Surrogate-model predictions

1. P63/mmc Tb(10-10) on R-3c AlF3(01-12): ML-estimated r2SCAN+rVV10 (remark: this method failed a lab check: work of separation) ideal work of separation 1.3 J/m²
2. film of hexagonal MoC (10-10) on orthorhombic Bi2S3 (100): ML-estimated r2SCAN+rVV10 (remark: this method failed a lab check: work of separation) ideal work of separation 0.9 J/m²
3. film of hexagonal CrSb (10-10) on cubic LaRu2 (100): ML-estimated r2SCAN+rVV10 ideal work of separation 2.8 J/m²
4. film of hexagonal Ho (10-10) on orthorhombic Ni2Ge (001): ML-estimated r2SCAN+rVV10 ideal work of separation 3.9 J/m²
5. film of tetragonal Mn2Au (110) on cubic K2SiF6 (111): ML-estimated r2SCAN+rVV10 (remark: this method failed a lab check: work of separation) ideal work of separation 0.2 J/m²
6. P-6m2 WC(10-10) on P21/c MoO2(100): ML-estimated r2SCAN+rVV10 ideal work of separation 2.1 J/m²
7. film of hexagonal LaCu2 (0001) on trigonal Sb2Te (0001): ML-estimated r2SCAN+rVV10 ideal work of separation 1.8 J/m²
8. P63/mmc Cr2AlC(0001) on P63/mcm Y5Ge3(10-10): ML-estimated r2SCAN+rVV10 ideal work of separation 3.6 J/m²
9. film of tetragonal Mo5Si3 (101) on fcc Cu (110): ML-estimated r2SCAN+rVV10 ideal work of separation 3.6 J/m²
10. Zr(0001) on ScB2(10−11) (aluminium diboride structure): ML-estimated r2SCAN+rVV10 (remark: this method has passed no lab check, and failed one on pairs that react) ideal work of separation 3.6 J/m²
11. film of B2 TiTc (110) on SiO2 (100) (P4_12_12): ML-estimated r2SCAN+rVV10 (remark: this method failed a lab check: work of separation) ideal work of separation 2.6 J/m²
12. Cmcm Pd3Te2(010) on I-42d CuInSe2(110): ML-estimated r2SCAN+rVV10 (remark: this method failed a lab check: work of separation) ideal work of separation 0.9 J/m²
13. film of orthorhombic YGe (001) on hexagonal Ho (10-11): ML-estimated r2SCAN+rVV10 ideal work of separation 2.2 J/m²
14. film of orthorhombic BaI2 (001) on γ-Bi2MoO6 (100): ML-estimated r2SCAN+rVV10 ideal work of separation 0.7 J/m²
15. Ir(111) on TaC(001) (rock salt structure): ML-estimated r2SCAN+rVV10 (remark: this method has passed no lab check, and failed one on pairs that react) ideal work of separation 3.6 J/m²
16. film of tetragonal CuGaS2 (110) on cubic C (100): ML-estimated r2SCAN+rVV10 ideal work of separation 3.3 J/m²